Estimates, from a fitted model

ML-estimated polycrystalline Young's modulus [GPa]
CaGdGaO4 (calcium gadolinium gallium oxide) | 134
CaSb | 58
Ti0.54Ta0.2024Nb0.0176V0.24C | 482
Fd-3m PrV2 | 49.4
Ti4NbSn4N (titanium niobium tin nitride) | 179
LiYGe (lithium yttrium germanide) | 115
SmCr intermetallic | 51
H8B2SO5 | 22.9
caesium ozonide | 16.8
Sc3GeS2 | 149
CaBiSeO | 59
SiB2 | 321
AlB3N | 402
Hf2Er4Si5 (hafnium erbium silicide) (Ibam) | 172
HfZrNbReC4 | 432
Re3As4 (rhenium arsenide) | 247